Output of a DFT surrogate.

According to ML-r2SCAN+rVV10 with HSE06 band edges, BiOI(001) deposited on tetragonal BaTiO3(110) has a VBM of BiOI relative to BaTiO3 of -0.1 eV. According to ML-r2SCAN+rVV10 with HSE06 band edges, Fm-3m MnSe(100) on Pm-3m KMgF3(110) has a VBM of MnSe relative to KMgF3 of 6.2 eV. At the ML-r2SCAN+rVV10 with HSE06 band edges level, cubic C(110) deposited on GeS2(001) shows a VBM of C relative to GeS2 of 0.3 eV. According to ML-r2SCAN+rVV10 with HSE06 band edges, R-3m NaInS2(10-14) on Fd-3m Al(110), fit 2 has a VBM of NaInS2 relative to Al of -1.8 eV. At the ML-r2SCAN+rVV10 with HSE06 band edges level, KYS2(0001) deposited on InGaZnO4(11-20) shows a VBM of KYS2 relative to InGaZnO4 of 2.2 eV. At the ML-r2SCAN+rVV10 with HSE06 band edges level, SnS2(0001) deposited on GaSb(110) shows a VBM of SnS2 relative to GaSb of -2.2 eV. According to ML-r2SCAN+rVV10 with HSE06 band edges, AlInN2(010) [wurtzite (10-10)] deposited on CrN(100) has a VBM of AlInN2 relative to CrN of -1.0 eV. According to ML-r2SCAN+rVV10 with HSE06 band edges, CdCN2(01-12) deposited on Ca4P2O(001) has a VBM of CdCN2 relative to Ca4P2O of -1.3 eV. At the ML-r2SCAN+rVV10 with HSE06 band edges level, LiCl(100) deposited on SrBiO3(010) shows a VBM of LiCl relative to SrBiO3 of -2.2 eV. According to ML-r2SCAN+rVV10 with HSE06 band edges, RbHoO2(10-14) deposited on WSe2(0001) (remark: 4f levels left out) has a VBM of RbHoO2 relative to WSe2 of -0.2 eV. According to ML-r2SCAN+rVV10 with HSE06 band edges, CaB2O4(001) deposited on GeS(100) has a VBM of CaB2O4 relative to GeS of -2.7 eV. At the ML-r2SCAN+rVV10 with HSE06 band edges level, NaF(100) deposited on MgCN2(01-12) shows a VBM of NaF relative to MgCN2 of -3.6 eV.